compound	theory	remark	W_sep [J m⁻²]
InSe(0001) [P-6m2]/ZrRu(111) [Pm-3m]	ML-r2SCAN+rVV10	this method failed a lab check	2.13
VN(100) [Fm-3m]/RbCl(100) [Fm-3m]	ML-r2SCAN+rVV10	this method failed a lab check	0.38
In₄Se₃(010) [Pnnm]/CuBS₂(110) [I-42d]	ML-r2SCAN+rVV10	this method failed a lab check	0.22
R-3 BaSnF6(01-12) on Pbcn AlTaO4(010)	ML-r2SCAN+rVV10	this method failed a lab check	0.93
Rh(110) [Fm-3m]/HgIn(11-20) [R-3m], coincidence cell 4	ML-r2SCAN+rVV10	this method failed a lab check	3.43
In₂O₃(110) [Ia-3]/ZrO₂(110) [Pca2₁]	ML-r2SCAN+rVV10	this method failed a lab check	3.08
MgTa₂O₆(100) [P4₂/mnm]/TiS₃(001) [P2₁/m], coincidence cell 2	ML-r2SCAN+rVV10	this method failed a lab check	0.22
Ga₂O₃(100) [C2/m]/MgB₄(101) [Pnma]	ML-r2SCAN+rVV10	this method failed a lab check	1.65
BP(110) [F-43m]/TiO₂(112) [I4₁/amd], coincidence cell 2	ML-r2SCAN+rVV10	this method failed a lab check	1.25
Im-3m Fe(111) on P-3m1 Pd3P2S8(0001)	ML-r2SCAN+rVV10	this method failed a lab check	1.94
P4mm PbTiO3(100) on R-3 ZnPtF6(01-12)	ML-r2SCAN+rVV10	this method failed a lab check	0.75
YIr₂(100) [Fd-3m]/Ag₂ZnSiO₄(010) [Pc]	ML-r2SCAN+rVV10	this method failed a lab check	3.06
I41/a CaMoO4(112) on Pbam Ru5Si3(100)	ML-r2SCAN+rVV10	this method failed a lab check	1.46
BaPd(010) [Cmcm]/ZrO₂(110) [P2₁/c]	ML-r2SCAN+rVV10	this method failed a lab check	0.98
LaPt₂(111) [Fd-3m]/Hf(0001) [P6₃/mmc], coincidence cell 2	ML-r2SCAN+rVV10	this method failed a lab check	3.45
Ru₂Si(001) [Pnma]/SrS(100) [Fm-3m]	ML-r2SCAN+rVV10	this method failed a lab check	1.10
CuTe(001) [Pmmn]/InAs(110) [F-43m], coincidence cell 3	ML-r2SCAN+rVV10	this method failed a lab check	0.23
Fm-3m Pb(111) on Pm-3m SrTiO3(100)	ML-r2SCAN+rVV10	this method failed a lab check	0.60
LiPb(01-12) [R-3m]/SiO₂(10-10) [P3₂21], coincidence cell 3	ML-r2SCAN+rVV10	this method failed a lab check	2.16
SrP(10-10) [P-62m]/LiI(110) [Fm-3m]	ML-r2SCAN+rVV10	this method failed a lab check	0.81
VFeSb(110) [F-43m]/TaN(100) [Fm-3m]	ML-r2SCAN+rVV10	this method failed a lab check	2.68
CaMg₂Bi₂(10-11) [P-3m1]/PbTiO₃(100) [P4mm]	ML-r2SCAN+rVV10	this method failed a lab check	1.20
WSi₂(001) [I4/mmm]/Cu₃TaSe₄(110) [P-43m]	ML-r2SCAN+rVV10	this method failed a lab check	1.24
RuB₂(100) [Pmmn]/BAs(111)B [F-43m]	ML-r2SCAN+rVV10	this method failed a lab check	2.51
Ir(110) [Fm-3m]/Ta₂Ni(110) [I4/mcm]	ML-r2SCAN+rVV10	this method failed a lab check	6.96
Pm-3m PrMg(110) on R-3c LaAlO3(11-20)	ML-r2SCAN+rVV10	this method failed a lab check	1.96
MnAl(001) [P4/mmm]/AlInN₂(010) [Pmc2₁] [wurtzite (10-10)]	ML-r2SCAN+rVV10	this method failed a lab check	2.69
I4/mmm BaO2(001) on I41/amd HfSiO4(100)	ML-r2SCAN+rVV10	this method failed a lab check	0.71
P-3m1 MgBr2(0001) on Fd-3m Pd13Te3(100)	ML-r2SCAN+rVV10	this method failed a lab check	0.42
BaSnO₃(100) [Pm-3m]/LaTe(100) [Fm-3m]	ML-r2SCAN+rVV10	this method failed a lab check	2.31
LaNi₂(110) [Fd-3m]/ZnS(110) [F-43m]	ML-r2SCAN+rVV10	this method failed a lab check	1.79
ZrS₂(0001) [P-3m1]/InF₃(01-12) [R-3c]	ML-r2SCAN+rVV10	this method failed a lab check	0.25